Estimates for ideal, clean interfaces

ML-estimated r2SCAN+rVV10 run on trigonal ZrTe2(0001)/orthorhombic Ru5Si3(010) interface finished: work of interfacial separation = 1.07 J/m²
ML-estimated r2SCAN+rVV10 run on Ag(001)–rock salt-structured KBr(001) interface (remark: this method failed a lab check: a work of adhesion's change between two substrates) finished: work of separation (WoS) = 0.38 J/m²
ML-estimated r2SCAN+rVV10 run on orthorhombic RuAl2(001)/cubic PbTe(111) interface finished: work of interfacial separation = 1 J/m²
ML-estimated r2SCAN+rVV10 run on orthorhombic SrRuO3(010)/cubic ErAs(100) interface finished: work of interfacial separation = 3.5 J/m²
ML-estimated r2SCAN+rVV10 run on Pm-3m LaCd(100) on Fm-3m LaSe(100) finished: work of interfacial separation = 1.13 J/m²
ML-estimated r2SCAN+rVV10 run on orthorhombic V2C(010)/orthorhombic Al2TiO5(010) interface (remark: this method failed a lab check: work of separation) finished: work of interfacial separation = 2.06 J/m²
ML-estimated r2SCAN+rVV10 run on hexagonal ZrTe(10-10)/cubic LuRh2(110) interface finished: work of interfacial separation = 1.98 J/m²
ML-estimated r2SCAN+rVV10 run on hexagonal Er(0001)/monoclinic TaSb2(20-1) interface finished: work of interfacial separation = 2.59 J/m²
ML-estimated r2SCAN+rVV10 run on cubic PrPt2(100)/tetragonal TiAl(101) interface finished: work of interfacial separation = 3.34 J/m²
ML-estimated r2SCAN+rVV10 run on orthorhombic Pd2B(101)/monoclinic YTaO4(001) interface (remark: this method failed a lab check: work of separation) finished: work of interfacial separation = 1.14 J/m²
ML-estimated r2SCAN+rVV10 run on trigonal Co2AlSi2(0001)/cubic Tl2PtCl6(111) interface (remark: this method failed a lab check: work of separation) finished: work of interfacial separation = 0.47 J/m²
ML-estimated r2SCAN+rVV10 run on C2/m Ti8Se3(001) on P63/mmc BN(0001) (remark: this method failed a lab check: work of separation) finished: work of interfacial separation = 0.62 J/m²
ML-estimated r2SCAN+rVV10 run on orthorhombic NiSi(011)/rhombohedral As(0001) interface finished: work of interfacial separation = 1.05 J/m²
ML-estimated r2SCAN+rVV10 run on cubic AuZn(111)/cubic Nb3Te(111) interface finished: work of interfacial separation = 3.69 J/m²
ML-estimated r2SCAN+rVV10 run on Pt(001)–orthorhombic perovskite-structured LaInO3(001) interface (remark: this method failed a lab check: a work of adhesion's change between two substrates) finished: work of separation (WoS) = 1.83 J/m²
ML-estimated r2SCAN+rVV10 run on cubic PaN(100)/cubic KMgH3(100) interface (remark: this method failed a lab check: work of separation) finished: work of interfacial separation = 0.4 J/m²
ML-estimated r2SCAN+rVV10 run on cubic YAg(100)/tetragonal MoSi2(001) interface finished: work of interfacial separation = 3.68 J/m²
ML-estimated r2SCAN+rVV10 run on trigonal NiTe2(0001)/rhombohedral RbLaS2(10-14) interface (remark: this method failed a lab check: work of separation) finished: work of interfacial separation = 0.38 J/m²
ML-estimated r2SCAN+rVV10 run on I4/mcm W5Si3(110) on C2/c LaNbO4(110) (remark: this method failed a lab check: work of separation) finished: work of interfacial separation = 1.45 J/m²
ML-estimated r2SCAN+rVV10 run on R-3m B13C2(01-12) on Fd-3m ZnGa2O4(111) (remark: this method failed a lab check: work of separation) finished: work of interfacial separation = 3.95 J/m²
ML-estimated r2SCAN+rVV10 run on P63/mmc BN(0001) on Fm-3m PbSe(111) finished: work of interfacial separation = 0.22 J/m²
ML-estimated r2SCAN+rVV10 run on R-3m B13C2(0001) on Pbcm PbO(100) (remark: this method failed a lab check: work of separation) finished: work of interfacial separation = 0.9 J/m²
ML-estimated r2SCAN+rVV10 run on Ce(001)–zircon-structured YPO4(100) interface (remark: this method failed a lab check: a work of adhesion's change between two substrates) finished: work of separation (WoS) = 1.19 J/m²
ML-estimated r2SCAN+rVV10 run on tetragonal TiSb2(101)/orthorhombic V2C(010) interface finished: work of interfacial separation = 3.09 J/m²